Estimates for ideal, clean interfaces

surrogate r²SCAN+rVV10 predicts that tetragonal YSi₂(001) on an YSi(001) substrate has an interfacial work of separation of 1.87 J/m2.
surrogate r²SCAN+rVV10 predicts that BaGeO₃(001) on a BaZnO₂(10-10) substrate has an interfacial work of separation of 1.16 J/m2.
surrogate r²SCAN+rVV10 gives CdTe(110) on a HoNiSb(110) substrate an interfacial work of separation of 1.45 J/m2.
surrogate r²SCAN+rVV10 gives Ti₂Se(100) on a Ti₃InN(110) substrate an interfacial work of separation of 3.27 J/m2.
surrogate r²SCAN+rVV10 gives Hf₂Te(001) on a Cu(100) substrate an interfacial work of separation of 1.85 J/m2.
surrogate r²SCAN+rVV10 gives LaS(100) on a KZnF₃(100) substrate (remark: this method failed a lab check: work of separation) an interfacial work of separation of 1.29 J/m2.
surrogate r²SCAN+rVV10 gives LiGa(100) on a GaSb(100) substrate (remark: this method failed a lab check: work of separation) an interfacial work of separation of 1.74 J/m2.
surrogate r²SCAN+rVV10 predicts that TbMg(111) on a CrSb(0001) substrate has an interfacial work of separation of 2.37 J/m2.